Approximate values from a learned model for known or invented materials (not calculations)

ML-r2SCAN with HSE06 band edges predicts that the Pd2B–4H-SiC (000-1) interface (remark: this method failed a lab check) has an n-type Schottky barrier height of 1.09 eV.
ML-r2SCAN with HSE06 band edges predicts that Rh2Ge on Ge(001) (remark: this method failed a lab check) has an n-type Schottky barrier height of 0.65 eV.
ML-r2SCAN with HSE06 band edges gives the TaB2–CdTe (001) interface (remark: this method failed a lab check) an n-type Schottky barrier height of 0.30 eV.
ML-r2SCAN with HSE06 band edges gives the V3Pt–AlP (001) interface (remark: this method failed a lab check) an n-type Schottky barrier height of 0.70 eV.
ML-r2SCAN with HSE06 band edges predicts that the Ru2P–Si (001) interface, with interfacial Al (remark: this method failed a lab check) has an n-type Schottky barrier height of 0.55 eV.
ML-r2SCAN with HSE06 band edges gives V3Pd on 6H-SiC(000-1) (remark: this method failed a lab check) an n-type Schottky barrier height of 1.04 eV.
ML-r2SCAN with HSE06 band edges gives the HfRh–Si (110) interface (remark: this method failed a lab check) an n-type Schottky barrier height of 0.49 eV.
ML-r2SCAN with HSE06 band edges gives the Cr3Ge–H-terminated diamond (001) interface (remark: this method failed a lab check) an n-type Schottky barrier height of 4.91 eV.
ML-r2SCAN with HSE06 band edges gives the VGe2–c-BN (110) interface (remark: this method failed a lab check) an n-type Schottky barrier height of 2.85 eV.
ML-r2SCAN with HSE06 band edges predicts that the PtBi–c-BN (001) interface (remark: this method failed a lab check) has an n-type Schottky barrier height of 3.26 eV.
ML-r2SCAN with HSE06 band edges predicts that Ta2AlC on CdZnTe2(110) (remark: this method failed a lab check) has an n-type Schottky barrier height of 0.27 eV.
ML-r2SCAN with HSE06 band edges predicts that the Pd2B–Si (111) interface (remark: this method failed a lab check) has an n-type Schottky barrier height of 0.61 eV.